ML estimates (not simulated directly):

compound  space group  case  functional  result
H solute in Cu at 650 K  -  -  ML-DFT-r2SCAN  free energy of segregation to grain boundaries -0.20 eV
rhombohedral AcY3B12O24  R-3m  temperature: 300  ML-DFT-r2SCAN  mean lattice thermal conductivity with one isotope of each element at 300 K by the Boltzmann equation in r2SCAN 2.93 W/(m K)